At the ML-r2SCAN meta-GGA level, Ga4Sr3O9 (Cmm2, orthorhombic) shows a hole mass of 10.7 m_e.
At the ML-r²SCAN+rVV10 level, Sc2Hf2SiCN (Cmcm, orthorhombic) shows a shear modulus of 111 GPa.
According to ML-r²SCAN+rVV10, the (100) face of Ga3AsTeS2 (Cm, monoclinic) has a surface energy of 0.58 J/m².
According to ML-r²SCAN+rVV10 with HSE06 band edges, rhombohedral FeBO3(10-14) covered by hexagonal Zn(0001) (remark: this method failed a lab check) has an electron barrier of 1.00 eV.